AlGaNi<sub>2</sub>Cu<sub>2</sub>Tc<sub>2</sub> (P-4m2, tetragonal); ML-DFT (r2SCAN); elastic modulus c<sub>11</sub>: 307 GPa
RbC<sub>2</sub>TeO<sub>2</sub>F<sub>5</sub> (P2<sub>1</sub>/m, monoclinic); ML-r2SCAN+rVV10; predicted dE_g/d ln V: 0.32 eV
CoNi6Ga (P4/mmm); ML-DFT (r2SCAN); maximum local magnetic moment: 2.13 Bohr magnetons
film of SnTe(100) on Sc<sub>2</sub>O<sub>3</sub>(110); ML-r2SCAN+rVV10 with HSE06 band edges; band offset CBM(SnTe) − CBM(Sc<sub>2</sub>O<sub>3</sub>): -1.76 eV
Cu<sub>3</sub>TiSi<sub>3</sub> (P6<sub>3</sub>/m, hexagonal); ML-DFT (r2SCAN); interband ε<sub>2</sub> at 0.5 eV: 52
half-Heusler RhScTe; ML-DFT (r2SCAN); valence-band separation E<sub>v1</sub> − E<sub>v2</sub>: 0.000 eV
CoMnNi<sub>2</sub> (Pmmm, orthorhombic); ML-DFT (r2SCAN); spin polarization P of the electric current: 55 %
Sn<sub>3</sub>CoZn<sub>2</sub> (Cmmm, orthorhombic); ML-DFT (r2SCAN); reflectivity for light of wavelength 633 nm: 62.4 %
CdLu<sub>23</sub>Gd<sub>3</sub>O<sub>40</sub> (P1, triclinic); ML-DFT (r2SCAN); S-wave velocity V<sub>S</sub>: 2.72 km s⁻¹
AlGaZr (P3m1, trigonal); ML-DFT (r2SCAN); interband ε<sub>2</sub> at 3 eV: 18.7
Ag<sub>2</sub>Ir (P-3m1, trigonal); ML-r2SCAN+rVV10; interband ε<sub>2</sub> at 1 eV: 39.8
Sn3PdPt2Rh6O18 (P-1); ML-r2SCAN+rVV10; predicted minimum direct band gap: 0.55 eV
Na<sub>2</sub>KGe<sub>2</sub>Cl<sub>7</sub> (C2/m, monoclinic); ML-r2SCAN+rVV10 shifted to the HSE06 gap; predicted optical absorption onset relative to E<sub>g</sub>: 0.039 eV
Ba2Rh2In3Sn (Cm); ML-DFT (r2SCAN); Pugh ratio (K/G): 2.04
Ba6Al6Ag4SnTe18 (P1); ML-r2SCAN shifted to the HSE06 gap; 589 nm absorption coefficient due to k-conserving transitions: 0.1 per μm
Ag<sub>2</sub>SrO<sub>2</sub> (I4<sub>1</sub>/amd, tetragonal); ML-DFT (r2SCAN); vibrational frequency with the highest IR intensity: 470 1/cm
Gd2Sn2O7 (Fd-3m); ML-DFT (r2SCAN); vibrational free energy F<sub>vib</sub> at T = 298 K: 33 meV per atom
SnCaCe (Pnma, orthorhombic); ML-DFT (r2SCAN); elastic modulus c<sub>66</sub>: 34.0 GPa
Ru<sub>2</sub>ZrPB (P4/mmm, tetragonal); ML-DFT (r2SCAN); solar-weighted absorptance of an optically thick sample: 49.1 %
U2Cr2C3 (C2/m); ML-DFT (r2SCAN); vibrational free energy F<sub>vib</sub> at T = 600 K: -70 meV per atom
KAgThCl6 (P-31c); ML-r2SCAN+rVV10; predicted minimum direct band gap: 3.94 eV
Ga<sub>5</sub>Zn<sub>2</sub>Nb<sub>4</sub> (P2/m, monoclinic); ML-DFT (r2SCAN); interband ε<sub>2</sub> at 1.25 eV: 28.5
Fe<sub>4</sub>Ge<sub>3</sub>As (P4/mmm, tetragonal); ML-DFT (r2SCAN); interband ε<sub>2</sub> at 0.75 eV: 39.5
MnNiMg4 (Cmmm); ML-DFT (r2SCAN); solar-weighted absorptance of an optically thick sample: 33.4 %
Ca<sub>6</sub>ZrMn<sub>2</sub>Sb<sub>10</sub>Pd<sub>10</sub> (Cmcm, orthorhombic); ML-DFT (r2SCAN); average imaginary part of the interband relative permittivity (800–2500 nm): 22.0
IrEuSi (P6<sub>3</sub>/mmc, hexagonal); ML-DFT (r2SCAN); interband ε<sub>2</sub> at 3 eV: 9.4
Zr12FeC6N4 (Cmcm); ML-DFT (r2SCAN); largest on-site spin moment (sphere-integrated): 2.09 Bohr magnetons
Ba2ScUO6 (P21/c); ML-r2SCAN+U; predicted E<sub>g</sub> (with SOC): 2.51 eV
Co<sub>2</sub>Pt<sub>3</sub>P<sub>2</sub> (C2/m, monoclinic); ML-DFT (r2SCAN); theoretical density: 13.6 g cm⁻³
CrTiZr<sub>2</sub> (R-3m, rhombohedral); ML-DFT (r2SCAN); elastic modulus c<sub>33</sub>: 137 GPa
BaVPO4F4 (P-1); ML-r2SCAN+rVV10 and r2SCAN; mean LO phonon frequency ω<sub>LO</sub>: 47.2 meV
Y<sub>5</sub>P<sub>9</sub>Pb<sub>10</sub>O<sub>39</sub> (P6<sub>3</sub>/m, hexagonal), temp. 300 K; ML-DFT (r2SCAN); heat-capacity-weighted mean anharmonic linewidth relative to frequency (%): 6.33